At the ML-r²SCAN+rVV10 with HSE06 band edges level, Fd-3m Ag2MoO4(111) on I4/mmm Ba2ZrO4(001) shows a barrier height for holes going from Ag2MoO4 to Ba2ZrO4 of -0.05 eV.
At the ML-r²SCAN with HSE06 band edges level, a substitutional Gd impurity at the Sr site in SrMgGe in Pnma (remark: further charges may be stable; 4f levels left out) shows an E(0/+) - E_VBM of 0.36 eV.
At the ML-r²SCAN+rVV10 level, SrHg(111) (Pm-3m) deposited on RuSi(100) (P213) (remark: this method failed a lab check) shows an ideal work of separation (W_sep) of 2.19 J m⁻².
At the ML-r²SCAN+rVV10 with HSE06 band edges level, P4/mmm Ba2Nb5O9(001) on Pmn21 Cu3AsS4(010) (remark: this method failed a lab check) shows a barrier height Φ_Bn of 0.41 eV.
At the ML-r2SCAN meta-GGA level, MoP/Si(111), with Pt segregated at the interface shows a specific interface energy γ_i of 0.64 J m⁻².
At the ML-r²SCAN+rVV10 level, a Nd2ZnSb4(110) slab in P-4m2 shows a surface energy σ of 0.87 J m⁻².
According to ML-r2SCAN meta-GGA, the (21-31) surface of Hf3Pt2 in R-3m has a vacuum work function of 3.90 eV.
At the ML-r²SCAN+rVV10 level, Hf3Al3C5(0001) (P63/mmc) deposited on CaTe(100) (Fm-3m) (remark: this method failed a lab check) shows an ideal work of separation (W_sep) of 0.93 J m⁻².
At the ML model of a dielectric-dependent hybrid with spin–orbit coupling level, the SrZr0.75Sn0.25O3/Ba0.5Sr0.5HfO3 heterojunction, (001) orientation, at the in-plane lattice constant of BiScO3 (remark: this method failed a lab check) shows a barrier height for holes going from SrZr0.75Sn0.25O3 to Ba0.5Sr0.5HfO3 of -0.08 eV.
According to ML-r²SCAN+rVV10, non-crystalline Zn33.6Zr6.8Al5O54.6 (remark: a learned potential made the glass) has an E-modulus of 100 GPa.
According to ML-r²SCAN+rVV10, ordered K0.5Rb1.5Se in P-4m2 has an effective mass of electrons of 0.33 m0.
At the ML-HSE06 hybrid DFT level, PtSiO4 in P21 shows a high-frequency dielectric constant ε_∞ of 4.87.
According to ML-r2SCAN meta-GGA, MgCu2Sn in I41/amd has a resistivity ρ at 300 K of 10.0 μΩ cm.
At the ML-r2SCAN meta-GGA level, SnPtGa3 in Pnma shows a predicted electronic band gap of 0.00 eV.
According to ML-r²SCAN+rVV10 with HSE06 band edges, single-layer BiOCl in contact with CoSi2(111) (remark: this method failed a lab check) has a barrier height Φ_Bn of 0.24 eV.
At the ML-r²SCAN+rVV10 level, HfO2(001) (P42/nmc) deposited on SiS2(110) (Ibam) (remark: this method failed a lab check) shows an ideal work of separation (W_sep) of 0.22 J m⁻².
According to ML-r²SCAN with hybrid band edges, Hf0.5Sc0.5O1.5N0.17 deposited on 4H-SiC (remark: a learned potential made the glass; this method failed a lab check) has a conduction band offset (CBO, Hf0.5Sc0.5O1.5N0.17 relative to 4H-SiC) of 0.49 eV.
According to ML-r²SCAN+rVV10, single-layer phosphorene in contact with Re(10-10) has an unrelaxed work of separation W_sep of 4.82 J m⁻².
According to ML-r2SCAN meta-GGA, Mo on CdTe(110) has a specific interface energy γ_i of 1.55 J m⁻².
At the ML-r²SCAN+rVV10 level, non-crystalline Ta20.4Ga11.5O68.2 (remark: a learned potential made the glass) shows a ρ of 6.77 g/cm³.
According to ML-r2SCAN meta-GGA, Ba3Ga3VGe2O14 in P3m1 has an α_V/3 at 300 K of 7.6 ppm/°C.
According to ML-r²SCAN+D3, non-crystalline GaGeSiTe (atomic ratio Ga:Ge:Si:Te = 4:36:18:42) (remark: a learned potential made the glass) has a ΔE_form of 0.05 eV atom⁻¹.
At the ML-r²SCAN+D3 level, amorphous P55Se45 (remark: a learned potential made the glass) shows a ΔE_form of -0.02 eV atom⁻¹.
At the ML-r2SCAN meta-GGA level, a CaCuPt2Si2(10-11) slab in P-3m1 shows a surface energy σ of 1.20 J m⁻².